Approximate values: calculated results with some random noise added.

This section concerns the (Ga$_\text{Sb}$ + Be$_\text{Ga}$) complex in gallium(III) antimonide (GaSb), whose metastable E$_{c}$ − ε(−2/−1) in approximate hybrid DFT (HSE06) is -0.31 eV.
In this work, the segregation energy from bulk GaAs for Be in place of Ga or In at the interface of In0.25Ga0.75As on GaAs(001) (1.56×10¹⁴ per cm²) at the approximate DFT (r2SCAN) level is -0.2 eV.
For the E$_{c}$ − E$_{F}$ at the interface of R-3m PdCoO2(01-12) on F-43m GaN(110) (remark: this method failed a lab check: a barrier's change between two metals on one substrate), approximate r2SCAN+rVV10 with HSE06 band edges yields about 1.41 eV.
Question: For the (v$_\text{Al}$ + C$_\text{N}$) complex in aluminium nitride (AlN) (remark: C_N–v_Al can rearrange into a lower defect), what is the metastable ε(−2/−1) − E$_{v}$ in approximate hybrid DFT (HSE06)? Answer: about 2.19 eV.
Approximate hybrid DFT (HSE06) puts the association energy for n-type limit, E$_{F}$ = E$_{c}$ (> 0 is attractive) for the (v$_\text{B}$ + Al$_\text{B}$) complex in h-boron nitride (remark: Al_B–v_B(-3) has rearranged away from the named sites; Al_B–v_B(-3) may not be converged; some electrons of Al_B(-2) may be the host's own; v_B(-3) may not be converged; v_B can rearrange into a lower defect) at 0.9 eV.
Going by approximate hybrid DFT (HSE06), the association energy for neutral pair from neutral constituents (> 0 is attractive) for the (Ga$_\text{Si}$ + B$_\text{Si}$) complex in zinc-blende SiGe (F$\bar{4}$3m, compositionally ordered alloy) (remark: B_Si–Ga_Si(-2) can rearrange into a lower defect; B_Si(-1) can rearrange into a lower defect) should be -0.7 eV.
[approximate DFT (r2SCAN)] The association energy for Be$_\text{C}^{0}$ + Ge$_\text{C}^{0}$ ⇌ (Be$_\text{C}$–Ge$_\text{C}$)$^{0}$ (> 0 is attractive) for the (Ge$_\text{C}$ + Be$_\text{C}$) complex in diamond (carbon) is about 2.73 eV.
The approximate hybrid DFT (HSE06) prediction for the association energy for Fermi level at the host's own trapped hole's level (> 0 is attractive) of Ca on Hf's site next to Sn on Hf's site in monoclinic HfO2 (P21/c) (remark: the host may rearrange around Ca_Hf–Sn_Hf(0); the host may rearrange around Ca_Hf(0)) is 0.1 eV.
If you need the CBM of WSeS relative to ZrSe$_{3}$ for a tungsten sulfoselenide/zirconium triselenide heterobilayer, approximate r2SCAN+rVV10 with HSE06 band edges gives 0.50 eV.
The ε(−2/−1) − E$_{v}$ obtained with approximate DFT (r2SCAN) for the Ge$_\text{Y}$ defect in cubic yttrium sesquioxide (remark: some electrons of Ge_Y(-2) may be the host's own) is 4.40 eV.
Here the upper limit on E$_{mig}$ for 3D diffusion for Al migration by the interstitial mechanism in SnO2 (P42/mnm, rutile, charge +3) is given by approximate DFT (r2SCAN) as about 2.85 eV.
The approximate DFT (r2SCAN) result for the minimum energy found with respect to the nearest pair for charge 0 and defect–defect distance 3.85 Å of the (Ti$_\text{Al}$ + Ca$_\text{Al}$) complex in corundum (aluminum(III) oxide) is 0.25 eV.
